Approximate values from a learned model for real and hypothetical materials (not calculations):

[ML-r²SCAN] (112̄0) BaHgPb surface (P6₃mc): direction-averaged surface stress (tensile positive) = 0.3 N/m
[ML-r²SCAN] Zr₃O (C2/m): maximum plasma frequency = 3.0 eV